Crystal, Space group, Theory, Remark, Result
RbUCl₆, "R3̄m, #166", ML-HSE06 hybrid DFT, -, predicted band gap E_g 3.4 eV
In0.375Al0.375Ga0.25As/In0.3125Al0.6875As0.625P0.375 on InP(001), -, ML-HSE06 + spin-orbit coupling, this method failed a lab check, conduction band offset ΔE_c (positive if lower in In₀.₃₇₅Al₀.₃₇₅Ga₀.₂₅As) 0.3 eV